barium palladium selenide BaPdSe₂ [Cmcm] by ML-r2SCAN+rVV10 => me* 0.45 m0